Surrogate-model predictions

| Crystal | Symmetry | System | Method | Remark | Result |
|---|---|---|---|---|---|
| baddeleyite (ZrO2) | - | one Zn atom in place of a host Zr atom immediately neighbouring the C_O substitutional defect | ML-estimated HSE06 | shallow levels aren't counted | thermodynamic +4/+2 level above the valence band 2.54 eV |
| wurtzite AlN | P63mc | Br on N's site next to Sn on Al's site | ML-HSE06 | shallow levels aren't counted | +3/+1 ionization level above the VBM 2.84 eV |
| C | Fd-3m | Ca substituting for C as a nearest neighbour of the O-on-C substitution | estimated HSE06 | shallow levels aren't counted | 0/-1 level, VBM-referenced 2.31 eV |
| α-Al2O3 | R-3c | nearest-neighbour pair of Li at an interstitial site and the N_O substitutional defect | ML-estimated HSE06 | shallow levels aren't counted | transition level for 0/-2 relative to the VBM 8.06 eV |
| β-Ga2O3 | - | first-neighbour pair formed by Te occupying one O site and the C_Ga substitutional defect | surrogate HSE06 | shallow levels aren't counted | (+6/+5) level measured from the valence band maximum 0.01 eV |
| polar orthorhombic HfO2 | Pca21 | N occupying one O site next to one Li atom in place of a host Hf atom | ML-estimated HSE06 | shallow levels aren't counted | transition level above valence band (+1/0) 2.25 eV |
| α-quartz SiO2 | P3221 | nearest-neighbour configuration of the Fe-on-Si substitution and substitutional Fe on the Si site | estimated HSE06 | shallow levels aren't counted | ε(-1/-2) − E_V 3.63 eV |
| HfZrO4 | Pc | nearest-neighbor pair of an iron atom at an interstitial site and an Y_Zr substitution, an ordered alloy | surrogate HSE06 | shallow levels aren't counted | thermodynamic charge transition level (+3/+2) from the valence band 1.12 eV |
| 4H-SiC | P63mc | Au substituting for C and In occupying one C site side by side | ML-estimated HSE06 | shallow levels aren't counted | -1/-2 level, VBM-referenced 2.06 eV |
| wurtzite GaN | P63mc | interstitial Be beside an extra, interstitial Be atom | estimated HSE06 | shallow levels aren't counted | thermodynamic +4/+2 level above the valence band 2.53 eV |
| rutile GeO2 | - | single Al atom replacing Ge and an extra Ni atom between lattice sites on neighbouring sites | surrogate HSE06 | shallow levels aren't counted | 0/-1 thermodynamic level (from VBM) 3.5 eV |
| HfSiO4 | I41/amd | Be_Hf substitutional defect directly beside a single Co interstitial | ML-predicted HSE06 | shallow levels aren't counted | thermodynamic +2/+1 level above the valence band 0.41 eV |